ML-HSE06 with spin–orbit coupling predicts that the junction between InAlAs (In content 50%) and In$_{0.875}$Ga$_{0.125}$As$_{0.625}$P$_{0.375}$ on a (001) In$_{0.9375}$Al$_{0.0625}$P substrate (remark: this method failed a lab check) has a VBM of In$_{0.5}$Al$_{0.5}$As relative to In$_{0.875}$Ga$_{0.125}$As$_{0.625}$P$_{0.375}$ of -0.2 eV.
ML-HSE06 with spin–orbit coupling predicts that the junction between Al$_{0.75}$Ga$_{0.25}$As$_{0.1875}$P$_{0.8125}$ and AlGaAs (Al content 18.75%) on a (001) GaAs substrate (remark: this method failed a lab check) has a VBM of Al$_{0.75}$Ga$_{0.25}$As$_{0.1875}$P$_{0.8125}$ relative to Al$_{0.1875}$Ga$_{0.8125}$As of -0.6 eV.